{"formula": "In0.1875Al0.6875Ga0.125As/Al0.8125Ga0.1875As0.5P0.5 interface (substrate: GaAs(001))", "xc": "ML-HSE06 + spin-orbit coupling", "remark": "this method failed a lab check", "band offset VBM(In0.1875Al0.6875Ga0.125As) − VBM(Al0.8125Ga0.1875As0.5P0.5) [eV]": 0.32}
{"formula": "Cd0.5Zn0.5Se/In0.3125Ga0.6875As0.125P0.875 interface (substrate: InP(001))", "xc": "ML-HSE06 + spin-orbit coupling", "remark": "this method failed a lab check", "band offset VBM(Zn0.5Cd0.5Se) − VBM(In0.3125Ga0.6875As0.125P0.875) [eV]": -0.66}
{"formula": "In0.3125Ga0.6875As/GaAs0.625Sb0.375 on AlAs(001)", "xc": "ML-HSE06 + spin-orbit coupling", "remark": "this method failed a lab check", "band offset VBM(In0.3125Ga0.6875As) − VBM(GaAs0.625Sb0.375) [eV]": -0.41}
{"formula": "Al0.625Ga0.375As0.5Sb0.5/Ga0.625In0.375As interface (substrate: GaSb(001))", "xc": "ML-HSE06 + spin-orbit coupling", "remark": "this method failed a lab check", "band offset VBM(Al0.625Ga0.375As0.5Sb0.5) − VBM(In0.375Ga0.625As) [eV]": -0.05}
{"formula": "In0.25Al0.6875Ga0.0625As/ZnSe0.8125S0.1875 interface (substrate: GaAs(001))", "xc": "ML-HSE06 + spin-orbit coupling", "remark": "this method failed a lab check", "band offset VBM(In0.25Al0.6875Ga0.0625As) − VBM(ZnS0.1875Se0.8125) [eV]": 0.77}
{"formula": "AlP0.625As0.375/Ga0.3125Al0.6875P interface (substrate: GaAs0.375P0.625(001))", "xc": "ML-HSE06 + spin-orbit coupling", "remark": "this method failed a lab check", "band offset VBM(AlAs0.375P0.625) − VBM(Al0.6875Ga0.3125P) [eV]": 0.02}
{"formula": "Al0.6875In0.3125As/Ga0.25Al0.75Sb interface (substrate: GaSb(001))", "xc": "ML-HSE06 + spin-orbit coupling", "remark": "this method failed a lab check", "band offset VBM(In0.3125Al0.6875As) − VBM(Al0.75Ga0.25Sb) [eV]": -0.43}
{"formula": "In0.5Ga0.5As0.9375Sb0.0625/In0.125Ga0.875As0.25P0.75 on InP(001)", "xc": "ML-HSE06 + spin-orbit coupling", "remark": "this method failed a lab check", "band offset VBM(In0.5Ga0.5As0.9375Sb0.0625) − VBM(In0.125Ga0.875As0.25P0.75) [eV]": 0.10}
{"formula": "Cd0.4375Zn0.5625Se/In0.375Al0.625As0.8125P0.1875 interface (substrate: InAs0.3125P0.6875(001))", "xc": "ML-HSE06 + spin-orbit coupling", "remark": "this method failed a lab check", "band offset VBM(Zn0.5625Cd0.4375Se) − VBM(In0.375Al0.625As0.8125P0.1875) [eV]": -0.55}
{"formula": "Ga0.5625In0.4375P/GaSb0.1875As0.8125 interface (substrate: GaAs(001))", "xc": "ML-HSE06 + spin-orbit coupling", "remark": "this method failed a lab check", "band offset VBM(In0.4375Ga0.5625P) − VBM(GaAs0.8125Sb0.1875) [eV]": -0.76}
{"formula": "Ga0.625In0.375N/GaSb interface (substrate: ZnO(0001))", "xc": "ML-HSE06 + spin-orbit coupling", "remark": "this method failed a lab check", "band offset VBM(In0.375Ga0.625N) − VBM(GaSb) [eV]": -1.37}
{"formula": "In0.375Ga0.625As0.4375Sb0.5625/Al0.125In0.875P interface (substrate: InAs(001))", "xc": "ML-HSE06 + spin-orbit coupling", "remark": "this method failed a lab check", "band offset VBM(In0.375Ga0.625As0.4375Sb0.5625) − VBM(In0.875Al0.125P) [eV]": 0.67}
{"formula": "In0.8125Al0.125Ga0.0625As/Al0.3125In0.6875As interface (substrate: InP(001))", "xc": "ML-HSE06 + spin-orbit coupling", "remark": "this method failed a lab check", "band offset VBM(In0.8125Al0.125Ga0.0625As) − VBM(In0.6875Al0.3125As) [eV]": 0.13}
{"formula": "In0.3125Al0.6875As/In0.25Al0.75As0.1875Sb0.8125 on In0.5Al0.5As(001)", "xc": "ML-HSE06 + spin-orbit coupling", "remark": "this method failed a lab check", "band offset VBM(In0.3125Al0.6875As) − VBM(In0.25Al0.75As0.1875Sb0.8125) [eV]": -0.83}
{"formula": "Ga0.6875Al0.3125N/Al0.625In0.375N interface (substrate: AlN(0001))", "xc": "ML-HSE06 + spin-orbit coupling", "remark": "this method failed a lab check", "band offset VBM(Al0.3125Ga0.6875N) − VBM(In0.375Al0.625N) [eV]": -0.39}
{"formula": "InAs/In0.75Ga0.25As0.625P0.375 on GaAs0.5625Sb0.4375(001)", "xc": "ML-HSE06 + spin-orbit coupling", "remark": "this method failed a lab check", "band offset VBM(InAs) − VBM(In0.75Ga0.25As0.625P0.375) [eV]": 0.28}
{"formula": "Ga0.6875In0.3125P/Sn0.0625Ge0.9375 interface (substrate: GaAs(110))", "xc": "ML-HSE06 + spin-orbit coupling", "remark": "this method failed a lab check", "band offset VBM(In0.3125Ga0.6875P) − VBM(Ge0.9375Sn0.0625) [eV]": -1.11}
{"formula": "In0.6875Ga0.3125As0.875Sb0.125/Al0.75In0.25Sb interface (substrate: In0.75Ga0.25As(001))", "xc": "ML-HSE06 + spin-orbit coupling", "remark": "this method failed a lab check", "band offset VBM(In0.6875Ga0.3125As0.875Sb0.125) − VBM(In0.25Al0.75Sb) [eV]": -0.38}
{"formula": "Ga0.4375In0.5625As/Al0.8125In0.1875As interface (substrate: In0.5Al0.5As(001))", "xc": "ML-HSE06 + spin-orbit coupling", "remark": "this method failed a lab check", "band offset VBM(In0.5625Ga0.4375As) − VBM(In0.1875Al0.8125As) [eV]": 0.36}
{"formula": "In0.375Ga0.625As0.8125Sb0.1875/Al0.1875Ga0.8125As0.625Sb0.375 interface (substrate: In0.5Al0.5As(001))", "xc": "ML-HSE06 + spin-orbit coupling", "remark": "this method failed a lab check", "band offset VBM(In0.375Ga0.625As0.8125Sb0.1875) − VBM(Al0.1875Ga0.8125As0.625Sb0.375) [eV]": -0.03}
{"formula": "Al0.1875Ga0.8125P/In0.5Al0.5As on GaP(110)", "xc": "ML-HSE06 + spin-orbit coupling", "remark": "this method failed a lab check", "band offset VBM(Al0.1875Ga0.8125P) − VBM(In0.5Al0.5As) [eV]": -0.79}
{"formula": "Al0.875In0.125As/In0.5625Al0.0625Ga0.375As0.625P0.375 interface (substrate: GaAs(001))", "xc": "ML-HSE06 + spin-orbit coupling", "remark": "this method failed a lab check", "band offset VBM(In0.125Al0.875As) − VBM(In0.5625Al0.0625Ga0.375As0.625P0.375) [eV]": -0.37}
{"formula": "Cd0.5Zn0.5Se/InAs interface (substrate: InP(001))", "xc": "ML-HSE06 + spin-orbit coupling", "remark": "this method failed a lab check", "band offset VBM(Zn0.5Cd0.5Se) − VBM(InAs) [eV]": -0.96}
{"formula": "InP0.9375As0.0625/Hg0.125Zn0.6875Cd0.1875Se interface (substrate: InP(001))", "xc": "ML-HSE06 + spin-orbit coupling", "remark": "this method failed a lab check", "band offset VBM(InAs0.0625P0.9375) − VBM(Hg0.125Zn0.6875Cd0.1875Se) [eV]": 0.25}